crystal; symmetry; case; functional; surface formation energy [J/m2]
Ge₂Hf₂Zr; P4/mbm, No. 127; (110) facet; ML-r²SCAN; 2.10
Ga₄Sc; I4/m, No. 87; (110) facet; ML-r²SCAN; 0.86